A fitted model's guesses for possibly hypothetical materials (not simulated directly).

Calculations on the (130) orthorhombic titanium iridium carbide Ti3IrC surface (Cmcm) with ML-RPBE yield a H adsorption energy (RPBE) of -0.94 eV.

Calculations on the point defect Ti_Al in rhombohedral aluminum fluoride AlF3 (R-3c) with ML-r2SCAN with HSE06 band edges (remark: further charges may be stable) yield an ε(0/-) − E_v of 8.49 eV.